Al5C3N (0001) (P6_3/mmc) covered by Pd2Si (10-10) (P-62m) was studied in ML-r²SCAN+rVV10 with HSE06 band edges (remark: this method failed a lab check), where its Schottky barrier Φn equals 0.91 eV.
A dilute S solute in V (Im-3m) was studied in ML-r2SCAN, where its solution energy E_sol (elemental solute reference) equals -1.46 eV.
Within ML-r2SCAN, the dilute limit of Mn doping in hexagonal close-packed molybdenum is found to have a solution energy E_sol (elemental solute reference) of 0.28 eV.
Al3Zn8InSn4Rh16 (P4/mmm) was studied in ML-r2SCAN, where its formation enthalpy equals -0.63 eV/atom.
Within ML-r2SCAN, ThNp6UTl8Se16 (R3m, rhombohedral) is found to have an estimated E_gap of 0.40 eV.
Within ML-r2SCAN, YCrOSe2 (C2/m, monoclinic) is found to have a G of 56 GPa.
Within ML-HSE06, Ni2CoMoO6 (P-6m2, hexagonal) is found to have an estimated E_gap of 2.15 eV.
An interstitial Mg atom in ordered In0.75Ga0.25Sb (P-43m, cubic) was studied in an ML model of the study of a defect (r²SCAN+rVV10, against HSE06's band edges) (remark: further charges may be stable), where its E_f(defect) at EF = (EV + EC)/2 for the most favorable chemical potentials equals 0.84 eV.
LaNb2Co9 (R-3m) was studied in ML-r2SCAN, where its unscreened plasma frequency equals 2.44 eV.
Within ML-r²SCAN+U, TiSbCO5 (Cmce, orthorhombic) is found to have an electron effective mass m* of 4.0 m_0.
Within ML-r2SCAN, amorphous Fe47Zn45Ba8 oxide (remark: a learned potential made the glass) is found to have a DC dielectric constant of 13.6.
Within ML-r²SCAN+rVV10, NiTe2/1L-InSe is found to have an unrelaxed work of adhesion of 0.27 J m⁻².